Estimates for ideal, clean interfaces

| Compound | Functional | Remark | Result |
|---|---|---|---|
| I4/mmm TaNi2(001) on I41md NbP(001) | ML-estimated r²SCAN+rVV10 | - | work of interfacial separation 4.45 J m-2 |
| tetragonal CoSn₂ (101)/rhombohedral RbSmSe₂ (10-11) | ML-estimated r²SCAN+rVV10 | this method failed a lab check: work of separation | work of interfacial separation 0.43 J m-2 |
| tetragonal Nb₄N₅ (100)/hexagonal Nb₄AlC₃ (0001) | ML-estimated r²SCAN+rVV10 | - | work of interfacial separation 3.48 J m-2 |
| Pnma Ir2Si(010) on R-3m NaLuS2(10-14) | ML-estimated r²SCAN+rVV10 | this method failed a lab check: work of separation | work of interfacial separation 1.22 J m-2 |
| trigonal Si₃N₄ (10-10)/tetragonal ZnSnP₂ (110) | ML-estimated r²SCAN+rVV10 | - | work of interfacial separation 1.5 J m-2 |
| cubic Pb (110)/cubic LiBr (100) | ML-estimated r²SCAN+rVV10 | this method failed a lab check: work of separation | work of interfacial separation 0.28 J m-2 |
| cubic Ir₂P (110)/cubic ScNiBi (110) | ML-estimated r²SCAN+rVV10 | this method failed a lab check: work of separation | work of interfacial separation 2.74 J m-2 |
| tetragonal CrO₂ (100)/cubic LiAlGe (110) | ML-estimated r²SCAN+rVV10 | this method failed a lab check: work of separation | work of interfacial separation 2.12 J m-2 |
| tetragonal MoSi₂ (101)/cubic ScNi₂ (111) | ML-estimated r²SCAN+rVV10 | - | work of interfacial separation 4.3 J m-2 |
| tetragonal WSi₂ (110)/hexagonal V₂AlC (0001) | ML-estimated r²SCAN+rVV10 | - | work of interfacial separation 5.29 J m-2 |
| tetragonal BaSrTi₂O₆ (110) [perovskite (100)]/orthorhombic Rb₂Se₃ (010) | ML-estimated r²SCAN+rVV10 | - | work of interfacial separation 0.75 J m-2 |
| Pm-3m TbHg(110) on P4/mmm FeNi(001) | ML-estimated r²SCAN+rVV10 | - | work of interfacial separation 3.11 J m-2 |
| Bi (0001) on top of WB (110) (α-MoB type) | ML-estimated r²SCAN+rVV10 | this method has passed no lab check, and failed one on pairs that react | work of separation (WoS) 1.02 J m-2 |
| cubic Pt (100)/tetragonal Mo₂B (101) | ML-estimated r²SCAN+rVV10 | - | work of interfacial separation 5.66 J m-2 |
| trigonal PtTe₂ (0001)/orthorhombic Pt₂Ge₃ (001) | ML-estimated r²SCAN+rVV10 | - | work of interfacial separation 0.84 J m-2 |
| cubic Cs (100)/hexagonal Ho (0001) | ML-estimated r²SCAN+rVV10 | - | work of interfacial separation 0.61 J m-2 |
| hexagonal AlTi₄N₃ (0001)/hexagonal AlB₂ (10-11) | ML-estimated r²SCAN+rVV10 | - | work of interfacial separation 4.81 J m-2 |
| P3121 BiPO4(10-10) on P42/nmc HfO2(101) | ML-estimated r²SCAN+rVV10 | - | work of interfacial separation 1.35 J m-2 |
| trigonal Ta₂C (01-11)/cubic DyH₂ (111) | ML-estimated r²SCAN+rVV10 | - | work of interfacial separation 2.25 J m-2 |
| cubic Co₂MnSi (111)/hexagonal K₃Sb (0001) | ML-estimated r²SCAN+rVV10 | this method failed a lab check: work of separation | work of interfacial separation 0.98 J m-2 |
| orthorhombic NiGe (101)/cubic YSe (100) | ML-estimated r²SCAN+rVV10 | - | work of interfacial separation 1.95 J m-2 |
| tetragonal MgF₂ (110)/tetragonal ZnIn₂Te₄ (100) | ML-estimated r²SCAN+rVV10 | - | work of interfacial separation 0.17 J m-2 |
| P6/mmm ScB2(10-11) on Fm-3m Li3Sb(100) | ML-estimated r²SCAN+rVV10 | this method failed a lab check: work of separation | work of interfacial separation 1.82 J m-2 |
| Ba(110) on BaO-ended BaSnO3(001) (cubic perovskite structure) | ML-estimated r²SCAN+rVV10 | this method failed a lab check: a work of adhesion's change between two substrates | work of separation (WoS) 0.9 J m-2 |
| Cmc21 MoP2(010) on Pbcn MgNb2O6(110) | ML-estimated r²SCAN+rVV10 | this method failed a lab check: work of separation | work of interfacial separation 0.45 J m-2 |
| cubic Pd (111)/tetragonal SnO₂ (110) | ML-estimated r²SCAN+rVV10 | this method failed a lab check: work of separation | work of interfacial separation 1.62 J m-2 |
| cubic HfC (100)/orthorhombic ZnAs (010) | ML-estimated r²SCAN+rVV10 | this method failed a lab check: work of separation | work of interfacial separation 1.23 J m-2 |
| cubic ZrRu (100)/orthorhombic AgCd₂GaS₄ (010) | ML-estimated r²SCAN+rVV10 | this method failed a lab check: work of separation | work of interfacial separation 2.21 J m-2 |
| Rh (001) on top of B-terminated W₂B (001) (CuAl2 type) | ML-estimated r²SCAN+rVV10 | this method has passed no lab check, and failed one on pairs that react | work of separation (WoS) 5.36 J m-2 |
| cubic SrMg (110)/cubic Ti₃AlN (110) | ML-estimated r²SCAN+rVV10 | - | work of interfacial separation 2.19 J m-2 |
| Pm-3m Pd3Sn(100) on Pca21 Bi2MoO6(100) | ML-estimated r²SCAN+rVV10 | this method failed a lab check: work of separation | work of interfacial separation 1.2 J m-2 |
| orthorhombic Pd₃S (111)/cubic Mo (100) | ML-estimated r²SCAN+rVV10 | - | work of interfacial separation 4.57 J m-2 |